compound; symmetry; method; refractive index n (λ → ∞)
palladium manganese oxide (PdMnO4); Cmcm, orthorhombic; ML-r2SCAN shifted to the HSE06 gap; 2.94
GdGa(PO4)2; C2, monoclinic; ML-r2SCAN+U shifted to the HSE06 gap; 1.64